Machine-learning estimates, not calculations

## cubic vanadium dihydride (111)/trigonal magnesium bromide (0001) interface
ML-predicted r2SCAN+rVV10 results
remark: this method failed a lab check: work of separation
work of separation: 0.2 J m⁻²

## orthorhombic Cu₃Sn(001)/B3 beryllium telluride (100) interface
ML-predicted r2SCAN+rVV10 results
remark: this method failed a lab check: work of separation
work of separation: 0.93 J m⁻²

## orthorhombic Cu₃AsS₄(010)/rhombohedral RbTbSe₂(0001) interface
ML-predicted r2SCAN+rVV10 results
work of separation: 0.3 J m⁻²

## R-3c LaCuO3(01-12) on Cm AlGa3N4(010) [wurtzite (11-20)]
ML-predicted r2SCAN+rVV10 results
remark: this method failed a lab check: work of separation
work of separation: 3.05 J m⁻²

## cubic BaMoO₃(100)/tetragonal Ba₂ZnN₂(001) interface
ML-predicted r2SCAN+rVV10 results
remark: this method failed a lab check: work of separation
work of separation: 3.82 J m⁻²

## Fd-3m MgCu2(111) on Pmc21 AlGaN2(100) [wurtzite (11-20)]
ML-predicted r2SCAN+rVV10 results
remark: this method failed a lab check: work of separation
work of separation: 1.82 J m⁻²

## trigonal SrMg₂As₂(101̄1)/hexagonal SrAgP(101̄0) interface
ML-predicted r2SCAN+rVV10 results
work of separation: 0.82 J m⁻²

## cubic YMg(100)/defect chalcopyrite zinc aluminum telluride (100) interface
ML-predicted r2SCAN+rVV10 results
remark: this method failed a lab check: work of separation
work of separation: 1.82 J m⁻²

## F-43m AlSb(110) on Pnma GaO2H(100)
ML-predicted r2SCAN+rVV10 results
work of separation: 0.83 J m⁻²

## P63mc MoN(10-11) on P6/mmm VB2(10-12)
ML-predicted r2SCAN+rVV10 results
work of separation: 3.69 J m⁻²

## cubic Co₂MnGa(110)/tetragonal Pd₄Se(100) interface
ML-predicted r2SCAN+rVV10 results
work of separation: 3.85 J m⁻²

## β-DyH₂(110)/tetragonal tribarium silicate (112) interface
ML-predicted r2SCAN+rVV10 results
remark: this method failed a lab check: work of separation
work of separation: 0.86 J m⁻²